{"formula": "melt-quenched amorphous Si0.4B0.39Al0.21O1.7", "xc": "ML-r²SCAN with HSE06's shift", "remark": "a learned potential made the glass; this method failed a lab check", "predicted Tauc-plot optical bandgap [eV]": 7.31}
{"formula": "CaPt4P6", "sg": "C2/c, #15", "case": "(11-2) face, from the bulk band edges", "xc": "ML-HSE06", "E_vac − E_VBM [eV]": 5.04}
{"formula": "Y3Au4In2", "sg": "Amm2", "xc": "ML-r²SCAN", "plasma frequency ω_p [eV]": 3.79}
{"formula": "LaAu3C3", "sg": "R-3m", "xc": "ML-PBEsol", "predicted E_g [eV]": 0.00}
{"formula": "In0.375Al0.3125Ga0.3125As/In0.3125Al0.6875As0.4375Sb0.5625 heterostructure, strained to AlP0.25Sb0.75 (001)", "xc": "ML-HSE06 + spin-orbit coupling", "remark": "this method failed a lab check", "valence band offset (In0.375Al0.3125Ga0.3125As relative to In0.3125Al0.6875As0.4375Sb0.5625) [eV]": -0.24}
{"formula": "La6HfTe12", "sg": "R-3, #148", "case": "neutral V_Te, μ_Te at the Te-rich limit", "xc": "ML-r²SCAN", "ΔE_f [eV]": 0.49}
{"formula": "ordered La2GaSb0.5P0.5", "sg": "Amm2, #38", "xc": "ML-r²SCAN+rVV10", "G-modulus [GPa]": 35.3}
{"formula": "YbGdTe2S", "sg": "Cm, #8", "xc": "ML-r²SCAN+rVV10", "G-modulus [GPa]": 20.0}
{"formula": "SrPd2S3", "sg": "P41212, #92", "xc": "ML-r²SCAN+rVV10, quasi-harmonic to first order", "direction-averaged linear expansion coefficient α_L(300 K) computed with the r2SCAN functional [ppm/°C]": 8.0}
{"formula": "amorphous Y51Si36Zr13 oxide", "xc": "ML-r²SCAN+rVV10", "remark": "a learned potential made the glass", "mass density [g/cc]": 4.34}
{"formula": "Tl3SeF8", "sg": "I-42m", "xc": "ML-HSE06", "predicted E_g [eV]": 2.65}
{"formula": "ordered In0.5Ga0.5P", "sg": "P-4m2, #115", "case": "Sn_P", "xc": "an ML model of the study of a defect (r²SCAN, against HSE06's band edges)", "remark": "further charges may be stable", "defect formation energy at mid-gap under the most favorable growth conditions [eV]": 1.32}